Properties predicted by machine learning for real and hypothetical materials (not calculations).

compound	space group	theory	elastic constant C11 [GPa]
Sc32Si7P7Se3S15	I4/mmm	ML-r²SCAN	203
ScZnInGa	Pmmm	ML-r²SCAN	150
double perovskite PtMgLa₂O₆	-	ML-r2SCAN+U	244
Ti3GeCN	P-3m1	ML-r²SCAN	367